Machine-learning estimates, not calculations

ML-r2SCAN gives V<sub>O</sub>-mediated F<sub>O</sub> diffusion in wurtzite BeO (charge state +1) a migration barrier of 4.85 eV.

estimated r2SCAN predicts that interstitial H (H<sub>i</sub>) diffusion in α-quartz GeO<sub>2</sub> (charge state -1) has a migration barrier of 0.67 eV.

estimated HSE06 gives the complex formed by Ca substituting for Sc and Al substituting for Sc (Ca<sub>Sc</sub>–Al<sub>Sc</sub>) in C-type Sc<sub>2</sub>O<sub>3</sub> a binding energy (positive if they attract) (between neutral defects) of 0.56 eV.

surrogate HSE06 gives the complex formed by a vacancy on the In sublattice and Hf substituting for In (V<sub>In</sub>–Hf<sub>In</sub>) in InP (indium phosphide) a binding energy (positive if they attract) (Hf_In(+1) + v_In(-3) → Hf_In–v_In(-2)) of 1.01 eV.

surrogate r2SCAN predicts that Ta migration by the interstitial mechanism in YF3 [Pnma] (orthorhombic, charge +2) has a migration barrier of 1.64 eV.

ML-HSE06 predicts that Na on Al's site next to a vacancy of Al in wurtzite AlN [P63mc] (remark: shallow levels aren't counted) has a transition level below conduction band (-1/-2) of 3.14 eV.

ML-predicted r2SCAN predicts that Re migration by the interstitial mechanism in BN [F-43m] (zinc-blende, charge 0) has a migration barrier of 1.97 eV.

ML-estimated HSE06 gives the complex formed by Be at an interstitial site and Fe substituting for Hf (Be<sub>i</sub>–Fe<sub>Hf</sub>) in zircon-type HfSiO<sub>4</sub> a binding energy (positive if they attract) (Fe_Hf(-2) + Be_i(0) → Fe_Hf–Be_i(-2)) of 0.89 eV.

ML-estimated HSE06 predicts that P on Sb's site next to Zr on Ga's site in zinc-blende GaSb [F-43m] has a binding energy (positive if they attract) (P_Sb(0) + Zr_Ga(+1) → P_Sb–Zr_Ga(+1)) of 0.13 eV.

ML-r2SCAN gives vanadium migration by the vacancy mechanism in SiC [P63mc] (4H, on Si's site, paired with a vacancy of Si, charge +2) a migration barrier of 5.44 eV.

estimated HSE06 gives the complex formed by Co at an interstitial site and B substituting for Zr (Co<sub>i</sub>–B<sub>Zr</sub>) in monoclinic ZrO<sub>2</sub> a binding energy (positive if they attract) (B_Zr(-2) + Co_i(-1) → B_Zr–Co_i(-3)) of 1.53 eV.

estimated HSE06 gives Nb on Hf's site next to interstitial O in HfO2 [Pca21] a binding energy (positive if they attract) (Fermi level at mid-gap) of 0.6 eV.